ReO3-type ScF3(110) with a rhombohedral B6As(10-11) overlayer, lattice match 2 by ML-r2SCAN+rVV10 with HSE06 band edges => valence band offset (B6As relative to ScF3) 4.8 eV
Lu3Cu3Bi4 (space group I-43d, no. 220), Ge_Bi by an ML model of the study of a defect (r2SCAN+rVV10, against HSE06's band edges) (remark: further charges may be stable) => ΔH_f of the defect at E_F = E_VBM + E_g/2 in its most favorable growth limit 0.4 eV